Estimates for ideal, clean interfaces

- CeO2(110) [Fm-3m]/RbSmO2(10-14) [R-3m] stack: ML-r2SCAN+rVV10 interfacial work of separation 1.22 J/m^2